Learned estimates of DFT results (not calculations):

Task: estimate the ML-r2SCAN with HSE06's shift result for glassy GaSnSe (atomic ratio Ga:Sn:Se = 27:7:66) (remark: a learned potential made the glass; this method failed a lab check).
Answer: estimated Tauc gap 1.29 eV

Q: What does ML-r2SCAN+rVV10 give for glassy GeAsSeS (atomic ratio Ge:As:Se:S = 13:34:24:29) (remark: a learned potential made the glass)?
A: The density is 3.74 g/cm³.

Task: estimate the ML-HSE06 result for tetragonal Ir2BaSi2 (I4/mmm, #139).
Answer: estimated band gap 0.00 eV

Task: estimate the ML-r2SCAN+rVV10 result for K2Cr2O7 (C2/c) (at 300 K).
Answer: isotopically pure lattice thermal conductivity 0.75 W/(m K)

Task: estimate the ML-r2SCAN+rVV10 with HSE06 band edges result for Immm Na2PtO2(011) on Pa-3 SrN2O6(100).
Answer: valence offset (film less substrate) 4.41 eV

Task: estimate the ML-HSE06 result for a C-for-P substitution in monoclinic YP5 (P21/m, #11) (remark: further charges may be stable).
Answer: transition level above valence band (+1/0) 0.18 eV

Q: What does ML-r2SCAN give for monoclinic Sc4BaSe7 (Pm, #6)?
A: The bulk modulus is 48.9 GPa.

Task: estimate the ML model of the study of adsorption in HSE06+D4 (starting from r2SCAN's structures) result for a (110)-oriented surface of monoclinic CoSb8Te8Rh7 (P21/c, #14).
Answer: adsorption energy of H by HSE06+D4 -0.44 eV